Estimates, from a fitted model

# ML-estimated volume per atom [Å³]
Rb2PuI4O2 | 35.9
CsNpF6 | 19.15
Rb3UF7 (I41/a) | 19.77
Th6Sb3NO8 | 19.02
ThV2SO9 | 13.20
UCoSn3 | 21.7
Zr3Th3O | 24.0
H3U2Se2N2 | 15.29
Rb4ThTe4O16 (C2/c) | 16.40
Th3Si1.98Ge0.02 | 25.6
SnB10U2O24 | 12.23
Pa3S5I7 | 34.1
RbThTe2ClO8 | 17.86
USi2Pd | 17.51
PaLiF6 | 14.18
CaMn4Th8 | 26.8
Tl2PuBr4O2 | 28.5
Na2CaTh2Cr6O24 | 14.75
NdPuSe2NO10 | 14.43